Properties predicted by machine learning (not simulated directly):

With ML-DFT-HSE06, we obtain for Ni3Cu2RaO6 (Immm, no. 71) a predicted band gap of 2.6 eV.
Calculations on the hafnium silicate–Mo3Bi interface with ML-DFT-r2SCAN (remark: a learned potential made the glass) yield a unrelaxed work of separation of 0.3 J/m².
With ML-DFT-r2SCAN, we obtain for non-crystalline Ni52Nb13Si35 (at.%) (remark: a learned potential made the glass; the modulus is about 15% above a fully relaxed glass's) a Young's modulus of 158 GPa.
Calculations on the (010) Ag3PdCa surface (P21/m, no. 11) with ML-DFT-r2SCAN yield a work function of 3.8 eV.
With ML-DFT-r2SCAN, we obtain for the (100) PdNiLa4 surface (P4/mcc, no. 124) a work function of 2.7 eV.
With ML-r2SCAN+rVV10, we obtain for the (001) surface of BaLa2O4 (C2/m) an ionization energy of 4.8 eV.
Calculations on the (10-1) surface of Sc2Au3P4 (C2/m) with ML-DFT-r2SCAN yield a work function of 4.8 eV.
With ML-r2SCAN+rVV10 with HSE06 band edges, we obtain for the InGaP2(100) [zincblende (110)]/uranyl fluoride (0001) heterojunction a valence offset (film less substrate) of 3.2 eV.